Approximate values from a learned model

ML-r²SCAN+rVV10 run on monolayer HfSe2 on VTe2 finished: unrelaxed separation energy per unit area = 0.27 J m-2
ML-r²SCAN+rVV10 run on 1L-PdSe2 supported on Ni(100) finished: unrelaxed separation energy per unit area = 3.41 J m-2
ML-r²SCAN+rVV10 run on monolayer ZrS2 on NbSe2 finished: unrelaxed separation energy per unit area = 0.25 J m-2
ML-r²SCAN+rVV10 run on 1L-WSe2 supported on Pt(110) finished: unrelaxed separation energy per unit area = 1.38 J m-2
ML-r²SCAN+rVV10 run on 1L-GeS supported on Ru(10-10) finished: unrelaxed separation energy per unit area = 3.76 J m-2
ML-r²SCAN+rVV10 run on 1L-GeSe supported on Pt(111) finished: unrelaxed separation energy per unit area = 2.17 J m-2
ML-r²SCAN+rVV10 run on 1L-MoSi2N4 supported on Ag(100) finished: unrelaxed separation energy per unit area = 0.43 J m-2
ML-r²SCAN+rVV10 run on 1L-HfS2 supported on Ti3C2Cl2 finished: unrelaxed separation energy per unit area = 0.24 J m-2
ML-r²SCAN+rVV10 run on 1L-MoSSe (Se side down) supported on Y(0001) finished: unrelaxed separation energy per unit area = 1.71 J m-2
ML-r²SCAN+rVV10 run on 1L-PdSe2 supported on ZrC(100) finished: unrelaxed separation energy per unit area = 1.30 J m-2
ML-r²SCAN+rVV10 run on 1L-BiOBr supported on Cu(100) finished: unrelaxed separation energy per unit area = 0.50 J m-2
ML-r²SCAN+rVV10 run on monolayer BiOCl on Zn(10-10) finished: unrelaxed separation energy per unit area = 0.27 J m-2
ML-r²SCAN+rVV10 run on 1L-HfSe2 supported on Ti2CCl2 finished: unrelaxed separation energy per unit area = 0.24 J m-2
ML-r²SCAN+rVV10 run on monolayer MoSe2 on Ir(110) finished: unrelaxed separation energy per unit area = 1.62 J m-2
ML-r²SCAN+rVV10 run on 1L-BiOBr supported on Ti3C2Cl2 finished: unrelaxed separation energy per unit area = 0.22 J m-2
ML-r²SCAN+rVV10 run on monolayer BiOCl on ZrSiS finished: unrelaxed separation energy per unit area = 0.23 J m-2